ML-HSE06 hybrid DFT gives tetragonal Y2Lu2GaPt2 (space group I-4m2) a predicted bandgap of 0.00 eV.
an ML model of the study of adsorption in HSE06 (starting from r2SCAN+rVV10's structures) predicts that the (0001) facet of hexagonal TaAu3Sn4 (space group P63mc) has an E_ads of CO (HSE06) of -0.65 eV.
ML-r2SCAN meta-GGA gives Mg3Ac4Al3SiSbN12 (space group P1) a shear modulus of 74 GPa.
ML-r2SCAN+rVV10 predicts that Sc2SnPoPt2PbSe (space group P-1) has a bulk elastic modulus of 84 GPa.
ML-r2SCAN+rVV10 gives monoclinic TiO (001) on top of monoclinic ScTaO4 (110) (remark: this method failed a lab check) a work of separation (WoS) of 2.00 J m⁻².
ML-r2SCAN meta-GGA predicts that ScMnAl2Si2 (space group F222) has a bulk elastic modulus of 104 GPa.
ML-r2SCAN meta-GGA gives tetragonal Sc3Cu2 (space group I4/mmm) a Drude plasma frequency of 3.54 eV.
ML-r2SCAN+rVV10 with HSE06 band edges gives the Pt (111)/C (111) (diamond type) interface an n-SBH of 3.94 eV.